Rough figures, taken from calculations and perturbed at random.

Q: What is the approximate DFT (r2SCAN) segregation free energy at grain boundaries (ΔF_seg) for the P impurity in Co at T = 400 K? A: -1.24 eV.
For the segregation free energy at grain boundaries (ΔF_seg) of the Zn impurity in Pt at T = 650 K, approximate DFT (r2SCAN) yields about 0.23 eV.
Entry for the Sb impurity in Cu at T = 600 K: approximate DFT (r2SCAN) segregation free energy at grain boundaries (ΔF_seg) = about -0.75 eV.
With approximate DFT (r2SCAN), the segregation free energy at grain boundaries (ΔF_seg) for the Sc impurity in Ti at T = 450 K is -0.3 eV.
In approximate DFT (r2SCAN), the segregation free energy at grain boundaries (ΔF_seg) associated with Al-doped hcp-Co at 800 K is about -0.61 eV.
According to approximate DFT (r2SCAN), the segregation free energy at grain boundaries (ΔF_seg) for Nb-doped hcp-Co at 850 K equals -0.3 eV.
Turning to Ga-doped hcp-Co at 750 K, the approximate DFT (r2SCAN) segregation free energy at grain boundaries (ΔF_seg) amounts to -0.05 eV.
Entry for Pd in Ni at 550 K: approximate DFT (r2SCAN) segregation free energy at grain boundaries (ΔF_seg) = -0.49 eV.
Evaluating the segregation free energy at grain boundaries (ΔF_seg) for Mn in Co at 400 K with approximate DFT (r2SCAN) gives about -0.11 eV.
Modelling Fe in Ru at 800 K with approximate DFT (r2SCAN), one finds that the segregation free energy at grain boundaries (ΔF_seg) is about -0.35 eV.
Modelling the Fe impurity in Mo at T = 800 K with approximate DFT (r2SCAN), one finds that the segregation free energy at grain boundaries (ΔF_seg) is about -0.7 eV.
